Task: estimate the ML-evGW0 result for UPbNa2Te4 [P2/m, No. 10].
Answer: predicted VBM–CBM gap 1.34 eV

Q: What does ML-r2SCAN give for Ta5Nb4 [Fmmm]?
A: The bulk modulus is 192 GPa.

Q: What does ML-r²SCAN+rVV10 give for a Zn8Ag16Si8Se31S(011) slab [P1, No. 1]?
A: The valence band maximum below the vacuum level is 5.64 eV.

Q: What does ML-r2SCAN give for a Ru7Zr4As6(111) slab [Im-3m, No. 229]?
A: The specific surface energy is 1.64 J/m2.

Q: What does ML-r²SCAN+rVV10 with HSE06 band edges give for the MAX-phase Ti2GaN(0001)/cubic NaBr(100) interface (remark: this method failed a lab check)?
A: The n-SBH is 0.49 eV.

Task: estimate the ML-HSE06 + spin-orbit coupling result for the In0.125Ga0.875As0.125Sb0.875/Al0.6875Ga0.3125As0.4375Sb0.5625 heterojunction, (110) orientation, at the in-plane lattice constant of InAs (remark: this method failed a lab check).
Answer: E_c(second layer) - E_c(first layer) 0.35 eV

Q: What does ML-r²SCAN+rVV10 give for the Rh(001)/C54-type TiSi2(001) interface (remark: this method failed a lab check)?
A: The W_sep is 5.50 J/m2.

Task: estimate the ML-r²SCAN+rVV10 result for LaTiSbS6 [Cmc21].
Answer: bulk modulus 47.7 GPa